Neural-network predictions for real and hypothetical materials:

At the ML-r2SCAN level, amorphous Al<sub>2</sub>O<sub>3</sub> covered by Ta<sub>3</sub>W (remark: a learned potential made the glass) shows an unrelaxed work of separation of 3.08 J/m^2.

According to ML-r2SCAN, amorphous ZrO<sub>2</sub> covered by largely disordered Zr<sub>3</sub>Lu (remark: a learned potential made the glass) has an unrelaxed work of separation of 4.78 J/m^2.